Within ML-DFT (r2SCAN), CaGa6Rh4 (#187) is found to have a plasma frequency of 4.32 eV. Within ML-r2SCAN, from the Fermi surface, Ag2FO (#74) is found to have an average plasma frequency of 1.79 eV. Within ML-DFT (r2SCAN), Ag3Ca2InMn4 (#115) is found to have a plasma frequency of 3.06 eV. Within ML-DFT (r2SCAN), Au2MoRu (#59) is found to have a plasma frequency of 4.30 eV. CNZr2 (#12) was studied in ML-DFT (r2SCAN), where its plasma frequency equals 6.07 eV. Within ML-r2SCAN, from the Fermi surface, CuPd2 (#62) is found to have an average plasma frequency of 4.70 eV. Co5Fe12Ge2IrV10 (#156) was studied in ML-DFT (r2SCAN), where its plasma frequency equals 1.97 eV. Within ML-DFT (r2SCAN), VMn3In (Cmcm) is found to have a plasma frequency of 3.06 eV. PdSn3Ti12 (#123) was studied in ML-DFT (r2SCAN), where its plasma frequency equals 2.02 eV. GaCoMo2 (P4/mmm) was studied in ML-DFT (r2SCAN), where its plasma frequency equals 4.76 eV. Ti5SiIn4 (P4/mmm) was studied in ML-DFT (r2SCAN), where its plasma frequency equals 3.09 eV. BSi (#198) was studied in ML-DFT (r2SCAN), where its plasma frequency equals 4.51 eV. Fe2Hf3Ru (#123) was studied in ML-DFT (r2SCAN), where its plasma frequency equals 3.36 eV. AsC2SiV4 (#187) was studied in ML-DFT (r2SCAN), where its plasma frequency equals 3.83 eV. BaGe2PdRh (#119) was studied in ML-DFT (r2SCAN), where its plasma frequency equals 4.03 eV. Au2PtSc8 (#12) was studied in ML-DFT (r2SCAN), where its plasma frequency equals 1.56 eV. La4OTe3 (#166) was studied in ML-r2SCAN+rVV10, from the Fermi surface, where its average plasma frequency equals 2.36 eV. Within ML-r2SCAN, from the Fermi surface, WNi3P4 (P21/m) is found to have an average plasma frequency of 3.40 eV. Within ML-DFT (r2SCAN), Nb2Ir3Pd4W9 (P4/nmm) is found to have a plasma frequency of 4.21 eV. LaZn4Ga2 (Cmmm) was studied in ML-DFT (r2SCAN), where its plasma frequency equals 5.75 eV. Mg9Pt2Sr (#141) was studied in ML-DFT (r2SCAN), where its plasma frequency equals 3.40 eV. Within ML-DFT (r2SCAN), Ta2FeIrAl2Zn2 (P-4m2) is found to have a plasma frequency of 2.42 eV. Co2GeZn (#139) was studied in ML-DFT (r2SCAN), where its plasma frequency equals 4.61 eV. In2PtY (#63) was studied in ML-DFT (r2SCAN), where its plasma frequency equals 3.94 eV. Within ML-DFT (r2SCAN), AuC8Ga7Sc8Zr16 (#38) is found to have a plasma frequency of 2.00 eV. Co3Pd4Rh2 (#139) was studied in ML-DFT (r2SCAN), where its plasma frequency equals 5.69 eV. Within ML-DFT (r2SCAN), Al4Sc5Zr (#123) is found to have a plasma frequency of 2.90 eV. Co4GeP3 (#11) was studied in ML-DFT (r2SCAN), where its plasma frequency equals 3.06 eV. Co4NiSn2Zn (#123) was studied in ML-DFT (r2SCAN), where its plasma frequency equals 3.59 eV. Within ML-DFT (r2SCAN), CoGe2Rh4 (#166) is found to have a plasma frequency of 4.13 eV. Within ML-DFT (r2SCAN), N4NbTi3 (#99) is found to have a plasma frequency of 7.14 eV. Ni2Pt2Zn3 (#12) was studied in ML-DFT (r2SCAN), where its plasma frequency equals 4.94 eV.